Machine-learning estimates, not calculations

{"formula": "zincblende GaP", "case": "interstitial ruthenium diffusion, neutral", "xc": "ML-estimated r²SCAN", "migration barrier [eV]": 0.93}
{"formula": "ordered crystalline InGaZnO4", "case": "interstitial tungsten diffusion, +3 charge state", "xc": "ML-estimated HSE06", "migration barrier [eV]": 1.38}
{"formula": "diamond-cubic Ge", "sg": "Fd-3m", "case": "substitutional boron dopant next to a substitutional antimony dopant", "xc": "ML-estimated HSE06", "binding energy E_b (positive = bound) for neutral defects [eV]": 1.09}
{"formula": "bulk 2H-MoS2", "case": "interstitial ruthenium diffusion, neutral", "xc": "ML-predicted r²SCAN", "migration barrier [eV]": 1.33}
{"formula": "α-quartz SiO2", "sg": "P3_221", "case": "substitutional cadmium on the silicon site next to substitutional copper on the silicon site", "xc": "ML-predicted HSE06", "remark": "shallow levels aren't counted", "(-1/-2) defect level above the top of the valence band [eV]": 2.74}
{"formula": "ordered Hf0.5Zr0.5O2", "sg": "Pc", "case": "substitutional lanthanum on the zirconium site next to substitutional lutetium on the zirconium site, modeled as an ordered alloy", "xc": "ML-predicted HSE06", "binding energy E_b (positive = bound) for Fermi level in the middle of the gap [eV]": -0.15}
{"formula": "rutile TiO2", "sg": "P4_2/mnm", "case": "substitutional lanthanum on the titanium site next to substitutional zirconium on the titanium site", "xc": "surrogate HSE06", "binding energy E_b (positive = bound) for neutral defects [eV]": -0.07}
{"formula": "bixbyite In2O3", "sg": "Ia-3", "case": "Li on In's site next to a vacancy of In", "xc": "ML-estimated HSE06", "binding energy E_b (positive = bound) for Li(In)^{-1} + v(In)^{0} ⇌ (Li(In)-v(In))^{-1} [eV]": 1.29}